# Neural-network predictions (not simulated directly)

Calculations on non-crystalline Se0.59Te0.33P0.08 with ML-r²SCAN+rVV10 (remark: a learned potential made the glass) yield a Young's modulus (Y) of 15.6 GPa.
Calculations on Ba3AlN3(100) (P2_1/c) with ML-RPBE yield an adsorption energy of atomic hydrogen at the GGA-RPBE level of -0.56 eV.
With ML-r²SCAN+rVV10, we obtain for a-Bi0.81Ge0.12As0.07 (remark: a learned potential made the glass) a density of 7.37 g/cc.
With ML-r²SCAN, we obtain for Sn15VTe16 (Im-3m) an intrinsic resistivity at 300 K of 92 μΩ-cm.
Calculations on TlFeB4O6F3 (P2/m) with ML-HSE06 yield an estimated electronic band gap of 4.05 eV.
With an ML model of a dielectric-dependent hybrid with spin–orbit coupling, we obtain for the β-Al0.75In0.5Ga0.75O3/β-AlGaO3 interface, coherently strained to (010)-oriented β-Ga2O3 (remark: this method failed a lab check) a ΔE_v (β-Al0.75In0.5Ga0.75O3 relative to β-AlGaO3) of 0.05 eV.
Calculations on silica(110) (I-42d) with a tetragonal tantalum arsenide (001) overlayer with ML-r²SCAN+rVV10 with HSE06 band edges (remark: this method failed a lab check) yield an electron Schottky barrier of 2.84 eV.
Calculations on Pnma BaCl2(001) on P4/nmm NdOCl(001) with ML-r²SCAN+rVV10 (remark: this method failed a lab check) yield a W_sep of 0.39 J/m^2.
Calculations on the (100) surface of Ca3Pd4In2 (C2/m) with ML-r²SCAN yield an E_surf of 0.80 J/m^2.
With an ML model of a dielectric-dependent hybrid with spin–orbit coupling, we obtain for the β-Ga1.25Al0.75O3/β-Lu1.75Y0.25O3 interface, coherently strained to (−201)-oriented β-Al0.25Ga1.75O3 (remark: this method failed a lab check) a ΔE_c (β-Y0.25Lu1.75O3 relative to β-Al0.75Ga1.25O3) of 1.24 eV.
Calculations on Nb(110) on BeO(10−10) (wurtzite structure) with ML-r²SCAN+rVV10 with HSE06 band edges yield an electron Schottky barrier of 4.82 eV.
With ML-DD-RSH-CAM, we obtain for Li(Sr) in Sr5Sc2Br2O7 (Cc) (remark: further charges may be stable) an acceptor ionization energy (0/−) of 1.89 eV.